Q: What does ML-r²SCAN give for orthorhombic La5Ga4Co12Si9Sn4 in Fmmm?
A: The reflectance (450 nm) is 44.7 %.

Q: What does ML-r²SCAN give for Ag3As in Pmmn?
A: The volume is 17.9 Å³ per atom.

Task: estimate the ML-r²SCAN+rVV10 result for orthorhombic H14S17N2O4 in Pbcn.
Answer: hole density of states mass 6.7 m_e

Task: estimate the ML-r²SCAN+rVV10 shifted to the HSE06 gap result for rhombohedral In2RaS2 in R-3m.
Answer: refractive index at 589 nm 3.23

Task: estimate the ML-r²SCAN result for monoclinic Ag2Au5Fe3 in C2/c.
Answer: states at Fermi level with spin-orbit coupling 0.440 per eV per atom

Task: estimate the ML-r²SCAN result for orthorhombic Nb7Co7Ni7BIr7Pd9 in Pmn21.
Answer: volume 13.4 Å³ per atom

Task: estimate the ML-r²SCAN result for monoclinic ordered CoIn0.5Ga0.5 in Cm.
Answer: plasmonic quality −ε1/ε2 at 633 nm 0.09

Q: What does ML-r²SCAN give for tetragonal Hg2YO3F in P4/nmm?
A: The estimated least direct gap with spin-orbit coupling is 1.40 eV.

Task: estimate the ML-r²SCAN result for monoclinic Th2NpN2Se2 in C2/m.
Answer: net moment 0.001 μB per atom

Q: What does ML-r²SCAN+U give for monoclinic CsCrAs2O7 in P2/c?
A: The distance to the next valence band of its spin is 0.001 eV.

Task: estimate the ML-r²SCAN result for trigonal LaY2Ta4As2 in P-3.
Answer: sunlight absorbed by an opaque piece 46.8 %

Task: estimate the ML-r²SCAN + SOC result for cubic BaSrScTaO6 in Fm-3m.
Answer: conduction spin splitting coefficient α 0.0000 eV Å

Q: What does ML-r²SCAN give for orthorhombic Ta4Nb4ZnC7 in Imm2?
A: The interband ε2 (0.5 eV) is 59.

Task: estimate the ML-r²SCAN result for triclinic La2MoGa2O9 in P-1.
Answer: gap slope with pressure -17 meV/GPa

Q: What does ML-r²SCAN+rVV10 and PBEsol+U give for triclinic Cs18CrSb3Te6F3 in P-1?
A: The refractive index is 2.27.

Q: What does ML-r²SCAN give for Ba12Ti2In9NiPt9 in Pmc21?
A: The resistivity times mean free path along worst axis is 114 ×10⁻¹⁶ Ω m².